# Approximate values from a learned model (not calculations)

Co3PC in Pm-3m, no. 221, Co and P on each other's sites, charge: 0 | ML-r2SCAN meta-GGA | E_f (close antisite pair) 3.2 eV
Sc3MnGa3Ge2 in P-62m, no. 189, Ga and Ge on each other's sites, charge: 0 | ML-r2SCAN meta-GGA | E_f (close antisite pair) 0.4 eV
Ir6Sn5B2 in P-62m, no. 189, B and Ir on each other's sites, charge: 0 | ML-r2SCAN meta-GGA | E_f (close antisite pair) 3.0 eV
Pt3IrSi4 in P21/m, Pt and Ir on each other's sites, charge: 0 | ML-r2SCAN meta-GGA | E_f (close antisite pair) 0.1 eV
Ti5TaC3 in C2/m, no. 12, Ta and Ti on each other's sites, charge: 0 | ML-r2SCAN meta-GGA | E_f (close antisite pair) 0.2 eV
Hf3P in I-4, no. 82, P and Hf on each other's sites, charge: 0 | ML-r2SCAN meta-GGA | E_f (close antisite pair) 4.1 eV
Ni11Ge3Si3 in P-62m, no. 189, Si and Ni on each other's sites, charge: 0 | ML-r2SCAN meta-GGA | E_f (close antisite pair) 1.7 eV
CoZnTi(PO4)3 in R3c, no. 161, Co and Ti on each other's sites, charge: 0 | ML-r2SCAN meta-GGA | E_f (close antisite pair) 0.9 eV
HfMgGa5 in P4/mmm, no. 123, Ga and Hf on each other's sites, charge: 0 | ML-r2SCAN meta-GGA | E_f (close antisite pair) 1.3 eV
rutile TeO2, O and Te on each other's sites, charge: 0 | ML-r²SCAN+U | E_f (close antisite pair) 5.0 eV
Y3ZnCu4 in P4/mmm, no. 123, Zn and Y on each other's sites, charge: 0 | ML-r2SCAN meta-GGA | E_f (close antisite pair) 1.3 eV
Re2Si3Mo in P-6m2, Si and Mo on each other's sites, charge: 0 | ML-r2SCAN meta-GGA | E_f (close antisite pair) 2.7 eV
Y4Ru3Pb in P4/mmm, no. 123, Pb and Ru on each other's sites, charge: 0 | ML-r2SCAN meta-GGA | E_f (close antisite pair) 0.9 eV
Y6Co2MoIrRh in I4/mmm, no. 139, Y and Co on each other's sites, charge: 0 | ML-r2SCAN meta-GGA | E_f (close antisite pair) 2.2 eV
AlSi2C2N in Pmn21, no. 31, Si and N on each other's sites, charge: 0 | ML-r2SCAN meta-GGA | E_f (close antisite pair) 9.3 eV
Cu3Nb2O8 in P-1, no. 2, Cu and Nb on each other's sites, charge: 0 | ML-r2SCAN meta-GGA | E_f (close antisite pair) 2.1 eV